Surrogate-model predictions

Crystal  Space group  Case  Theory  Migration barrier [eV]
ZrN  Fm-3m  K migration by the vacancy mechanism, rock-salt, on Zr's site, paired with a vacancy of Zr  surrogate DFT-r2SCAN  3.38
orthorhombic N2OSi2  -  interstitial C diffusion, charge state +2  ML-DFT-r2SCAN  1.33
zinc blende SeZn  -  migration of the Si_Se–V_Se pair, charge state -2  estimated DFT-HSE06  2.56
3C-CSi  -  interstitial vanadium diffusion, charge state +2  surrogate DFT-r2SCAN  2.83
bixbyite O3Y2  -  interstitial Pd diffusion, charge state +1  ML-estimated DFT-r2SCAN  0.85
fluorite-type CaF2  -  interstitial Si diffusion, charge state +2  ML-DFT-r2SCAN  1.55
tetragonal O2Zr  -  interstitial Re diffusion, charge state +2  ML-predicted DFT-r2SCAN  2.44
rhombohedral FOY  -  interstitial Ru diffusion, charge state +4  ML-estimated DFT-r2SCAN  2.41
cuprite Cu2O  -  interstitial Ru diffusion, charge state +3  ML-DFT-HSE06  0.92
BN  F-43m  Se migration by the interstitial mechanism, zinc-blende, charge +2  ML-DFT-r2SCAN  2.31
fluorite-type NiSi2  -  migration of the Ca_Ni–V_Ni pair  ML-estimated DFT-r2SCAN  3.08
anatase O2Ti  -  interstitial Fe diffusion, charge state +1  ML-estimated DFT-r2SCAN  0.78
zinc blende CdTe  -  interstitial vanadium diffusion, charge state +1  estimated DFT-HSE06  0.75
diamond-cubic Ge  -  migration of the Se_Ge–V_Ge pair, charge state -2  estimated DFT-r2SCAN  1.35
bixbyite In2O3  -  interstitial Br diffusion, charge state +3  ML-DFT-r2SCAN  1.44
rutile GeO2  -  interstitial Fe diffusion, charge state +2  estimated DFT-r2SCAN  0.86